Estimated by a model fitted to DFT

film of Cd(0001) on TiO2-terminated SrTiO₃(001) by ML-r2SCAN+rVV10 (remark: this method failed a lab check: a work of adhesion's change between two substrates) → interface separation energy 0.69 J m⁻²
film of CsPbBr₃(010) [Pnma] on Cu₂CdSnTe₄(101) [I4̄2m] by ML-r2SCAN+rVV10 → work of separation per unit area 0.41 J m⁻²
film of MoSi₂(101) [I4/mmm] on MnBi(101̄0) [P6₃/mmc] by ML-r2SCAN+rVV10 → work of separation per unit area 1.61 J m⁻²
film of V₂AlC(0001) [P6₃/mmc] on InSe(0001) [R3m] by ML-r2SCAN+rVV10 (remark: this method failed a lab check: work of separation) → work of separation per unit area 1.99 J m⁻²
film of Tl(0001) on LiYF₄(101) by ML-r2SCAN+rVV10 (remark: this method failed a lab check: a work of adhesion's change between two substrates) → interface separation energy 0.32 J m⁻²
Re(0001) on CoSi(110) (FeSi structure) by ML-r2SCAN+rVV10 (remark: this method has passed no lab check, and failed one on pairs that react) → interface separation energy 4.09 J m⁻²
film of Pd₂Si(0001) [P6̄2m] on La₂Pd₂O₅(110) [P4₂/m] by ML-r2SCAN+rVV10 (remark: this method failed a lab check: work of separation) → work of separation per unit area 1.71 J m⁻²
film of TiSi(110) [Pnma] on Co₂B(211) [I4/mcm] by ML-r2SCAN+rVV10 → work of separation per unit area 3.71 J m⁻²
film of ZnSnSb₂(110) [I4̄2d] on ThNiSn(110) [F4̄3m] by ML-r2SCAN+rVV10 → work of separation per unit area 1.86 J m⁻²
P6/mmm AlB2(10-12) on C2 Ni5Ge3(100) by ML-r2SCAN+rVV10 → work of separation per unit area 3.37 J m⁻²
film of NbB(111) [Cmcm] on PbTi₃O₇(100) [P2₁/m] by ML-r2SCAN+rVV10 (remark: this method failed a lab check: work of separation) → work of separation per unit area 1.67 J m⁻²
film of Ni₃Se₂(112̄0) [R32] on CrB₄(001) [Pnnm] by ML-r2SCAN+rVV10 → work of separation per unit area 3.55 J m⁻²
Al(111) on Zr-ended Zr2SnC(0001) (211 MAX structure) by ML-r2SCAN+rVV10 (remark: this method has passed no lab check, and failed one on pairs that react) → interface separation energy 3.58 J m⁻²
film of TmAu(110) [Pm3̄m] on Cu₂ZnSiTe₄(110) [I4̄2m] by ML-r2SCAN+rVV10 (remark: this method failed a lab check: work of separation) → work of separation per unit area 1.58 J m⁻²
Pnma ZrGe(001) on Fm-3m Ac(100) by ML-r2SCAN+rVV10 → work of separation per unit area 2.07 J m⁻²
I4/mcm Zr2Ni(101) on Fm-3m ScSe(100) by ML-r2SCAN+rVV10 → work of separation per unit area 1.58 J m⁻²
film of BiAlO₃(112̄0) [R3c] on Ga₂Se₃(010) [Cc] by ML-r2SCAN+rVV10 → work of separation per unit area 1.13 J m⁻²
film of CrO₂(100) [P4₂/mnm] on CdSnAs₂(110) [I4̄2d] by ML-r2SCAN+rVV10 (remark: this method failed a lab check: work of separation) → work of separation per unit area 1.13 J m⁻²
film of MgGeAs₂(001) [I4̄2d] on PrOCl(001) [P4/nmm] by ML-r2SCAN+rVV10 → work of separation per unit area 0.47 J m⁻²
film of Ba₃TiS₅(001) [I4/mcm] on SnF₄(001) [I4/mmm] by ML-r2SCAN+rVV10 → work of separation per unit area 0.95 J m⁻²
Pn-3m Ag2O(100) on F-43m GaN(110) by ML-r2SCAN+rVV10 → work of separation per unit area 2.4 J m⁻²
film of AuZn(100) [Pm3̄m] on SnO₂(100) [P4₂/mnm] by ML-r2SCAN+rVV10 (remark: this method failed a lab check: work of separation) → work of separation per unit area 1.81 J m⁻²
film of Au(100) [Fm3̄m] on MgRh₂O₄(110) [Fd3̄m] by ML-r2SCAN+rVV10 (remark: this method failed a lab check: work of separation) → work of separation per unit area 2.03 J m⁻²
film of Fe(110) on Ti-terminated Ti₃SiC₂(0001) by ML-r2SCAN+rVV10 (remark: this method has passed no lab check, and failed one on pairs that react) → interface separation energy 4.69 J m⁻²